Values estimated by a neural network for known or invented materials (not simulated directly)

At the ML-DFT-r2SCAN level, the Co-Cu-Ru compound CoCuRu2 (Fm-3m) shows a density of 11 g/cm^3. According to ML-DFT-r2SCAN, Mg2TiIr3 (Cmmm) has a reflectance at 633 nm of 53 %. According to ML-r2SCAN with spin–orbit coupling, barium bismuth scandium telluride (Ba2BiScTe5) (Cmc2_1) has a linear-in-k valence-band spin-splitting parameter of 0.391 eV Å. At the ML-r2SCAN+rVV10 level, monoclinic Pd7Se2 (001)/wurtz-stannite Cu2HgSiS4 (010) shows a smallest cross-interface atomic separation of 2.3 angstrom. According to ML-DFT-r2SCAN, K2Ac3TiGe6O19 (P-1) has a predicted bandgap volume deformation potential α_V of -0.6 eV. At the ML-DFT-r2SCAN level, the La-Ti-Zn-Al compound La2TiZn4Al3 (P-4m2) shows a solar absorptance α_s (opaque) of 41 %. According to ML-DFT-r2SCAN, Ca2S2SnTe2 (P2_1/m) has a r2SCAN band gap before spin-orbit correction of 0.5 eV. At the ML-r2SCAN+rVV10 level, ordered IrTeS3 (Pc) shows an elastic modulus c12 of 25 GPa. At the ML-DFT-r2SCAN level, the Ca-Zr-Ru compound Ca5ZrRu6 (Immm) shows a solar absorptance α_s (opaque) of 38 %. According to ML-DFT-r2SCAN, actinium scandium tin selenide (Ac2Sc5Sn5Se8) (C222_1) has an elastic modulus c11 of 110 GPa. At the ML-r2SCAN+rVV10 shifted to the HSE06 gap level, actinium copper magnesium telluride (AcCuMgTe3) (Pbcm) shows an E_onset (direct absorption, α = 1/μm) of 1.7 eV. According to ML-DFT-r2SCAN, vanadium boride (V8B11) (Imm2) has a density of states at the Fermi level of 0.33 per eV per atom.